Approximate values from a learned model for real and hypothetical materials

* Sc2ZnS4 [Pnma], Ag on Zn's site: ML-HSE06 hybrid DFT (remark: further charges may be stable) transition level above valence band (+1/0) 0.11 eV
* Tl2MoSe4 [P31m], point defect Ti_{Mo}: ML-HSE06 hybrid DFT (remark: further charges may be stable) transition level above valence band (+1/0) 0.28 eV
* AgCu2SbS4 [I-42m], Sr on Ag's site: ML-HSE06 hybrid DFT (remark: further charges may be stable) transition level above valence band (+1/0) 0.73 eV
* Tl2SrAs2O7 [C2], point defect As_{Sr}: ML-r2SCAN with HSE06 band edges (remark: further charges may be stable) transition level above valence band (+1/0) 2.36 eV
* Mg2SbN3 [Cmc21], point defect O_{Sb}: ML-HSE06 hybrid DFT (remark: further charges may be stable) transition level above valence band (+1/0) 1.39 eV
* CaZnSe2 [Cm], Cr on Zn's site: ML-r2SCAN+rVV10 with HSE06 band edges (remark: further charges may be stable) transition level above valence band (+1/0) 0.82 eV
* Sr3Ca2Mo2SO14 [I41/a], point defect Sb_{O}: ML-HSE06 hybrid DFT (remark: further charges may be stable) transition level above valence band (+1/0) 3.20 eV
* Cd2GeSiP4 [I-4], Tb on Cd's site: ML-r2SCAN with HSE06 band edges (remark: further charges may be stable; 4f levels left out) transition level above valence band (+1/0) 1.86 eV
* MgCO3 [R-3c], point defect S_{O}: ML-r2SCAN with HSE06 band edges (remark: further charges may be stable) transition level above valence band (+1/0) 1.62 eV
* CaF2 [Pnma], O on F's site: ML-r2SCAN with HSE06 band edges (remark: further charges may be stable) transition level above valence band (+1/0) 1.88 eV
* Rb2Li2HfTe4 [C222], vanadium substituting for Hf: ML-HSE06 hybrid DFT (remark: further charges may be stable) transition level above valence band (+1/0) 0.15 eV
* Ca3Cu2Ag2B4PbS12 [C2/c], interstitial S: ML-r2SCAN with HSE06 band edges (remark: further charges may be stable) transition level above valence band (+1/0) 0.35 eV
* Ba3Al2F12 [Pnnm], point defect Ti_{Al}: ML-DD-RSH-CAM (remark: further charges may be stable) transition level above valence band (+1/0) 5.80 eV
* AgVO3 [Cm], point defect W_{V}: ML-HSE06 hybrid DFT (remark: further charges may be stable) transition level above valence band (+1/0) 2.00 eV
* ErIn2O4H [P4/mmm], H on O's site: ML-r2SCAN with HSE06 band edges (remark: further charges may be stable; 4f levels left out) transition level above valence band (+1/0) 2.67 eV
* CaMg2AsN [P4/mmm], point defect H_{i}: ML-DD-RSH-CAM (remark: further charges may be stable) transition level above valence band (+1/0) 1.06 eV